Estimates, from a fitted model

# ML-estimated volume per atom [Å³]; ML-estimated T_m [K]; ML-estimated formation enthalpy [eV per atom]
BaLaAlCuO<sub>5</sub> 12.87, 1928, -2.9
AgIrF<sub>6</sub> 14.77, 580, -1.5
Tl2CoCl3.97Br0.03 28.0, 659, -1.1
CaScGe<sub>3</sub>O<sub>8</sub>(OH) 12.18, 1476, -2.5
TbNd<sub>2</sub>ClO<sub>4</sub> 17.01, 2144, -3.6
NdAuO 18.84, 1893, -2.3
H<sub>2</sub>SeO<sub>3</sub> 11.10, 431, -0.9
Ca5MoS8 23.4, 1493, -1.8
Zn<sub>4</sub>AgAs<sub>3</sub>O<sub>12</sub> 12.90, 1265, -1.6
La<sub>3</sub>AgGeS<sub>7</sub> 23.0, 1561, -1.7
RbTlAu2F10 16.28, 586, -1.6
CClH<sub>3</sub>O<sub>4</sub>Rb<sub>2</sub> 15.54, 642, -1.5
Li<sub>3</sub>DyBi<sub>2</sub> 22.4, 1278, -0.75
monoclinic H<sub>6</sub>RhC<sub>6</sub>N<sub>2</sub>FO<sub>2</sub> (C2/c) 11.24, 563, -0.37
CsNa2H6N3 12.92, 501, -0.33
HPbI<sub>0.5</sub>Br<sub>0.5</sub>S 23.8, 684, -0.49
Na2Ho2Al2SO10 11.71, 1649, -3.0
Nd(NO<sub>3</sub>)(SeO<sub>4</sub>)·3H<sub>2</sub>O 10.95, 564, -1.3
CeSb<sub>2</sub>H<sub>2</sub>O<sub>6</sub> 13.78, 1034, -1.9
MnPCl8O 25.6, 346, -1.0
NaTaS<sub>3</sub> 21.2, 1163, -1.2
Cs<sub>4</sub>Rb<sub>3</sub>Mn<sub>3</sub>P<sub>3</sub>O<sub>14</sub> 18.15, 1195, -2.4
Ca<sub>2</sub>Bi<sub>5</sub>O<sub>9</sub>F 16.36, 1352, -1.8
orthorhombic Sc<sub>3</sub>AgHgS<sub>6</sub> (Pnma) 21.4, 1526, -1.5